Estimates only: a machine-learned model predicted what each named method would give, and no value below is a calculation or measurement. Some random noise has been added.

Here the interfacial dopant segregation energy for one Ag atom in an interstitial position at the boundary between Si(111) and a film of ZrGe (remark: an idealized interface) is given by ML-estimated r2SCAN as about -1.75 eV.
The ML-estimated r2SCAN number for the best-site segregation energy of amorphous Ti0.8Zr0.2O2 on Ge(001) with the Ru interstitial at the interface (remark: an idealized interface; a learned potential made the glass) is 0.27 eV.
What does ML-estimated r2SCAN give for the segregation energy (final minus initial energy as the dopant leaves the semiconductor interior for the best interface site) of the CrGe/Si(111) heterointerface hosting a single Sc interstitial (remark: an idealized interface)? -1.4 eV.
Property: interfacial segregation energy (energy at the preferred interface site, taking the semiconductor interior as zero); system: a single Pd interstitial at the plane of contact between Yb3Si5 (AlB2 type with ordered vacancies) and SiGe(001) (remark: an idealized interface); ML-estimated r2SCAN value: -3.2 eV.
The ML-estimated r2SCAN value of the segregation energy (dopant energy at the best interface site minus that inside the semiconductor) for an extra Hf atom between lattice sites at the Si(111) face beneath a layer of TaNi2 (relaxed from COD 1522278) (remark: an idealized interface) is -2.3 eV.
The segregation energy per atom (most stable interface position minus a position inside the semiconductor) obtained with ML-estimated r2SCAN for the Te-on-Si substitution at the interface of Si(001) with an overlayer of Hf5Ge3 (Mn5Si3 type) (remark: an idealized interface) is -1.9 eV.
The interfacial dopant segregation energy that ML-estimated r2SCAN assigns to an interstitial Li atom at the interface of Nb3Ge (A15) on SiGe(110) (remark: an idealized interface) is -0.6 eV.
For an extra Cr atom between lattice sites at the buried interface of amorphous Ta0.7La0.3O2.2-covered Si(001) (remark: an idealized interface; a learned potential made the glass), the ML-estimated r2SCAN segregation energy (dopant energy at the best interface site minus that inside the semiconductor) is 0.3 eV.
The interfacial segregation energy obtained with ML-estimated r2SCAN for the Ag interstitial sitting between the Hf5Ge3 (Mn5Si3 type) film and the Si(111) surface (remark: an idealized interface) is -2.54 eV.
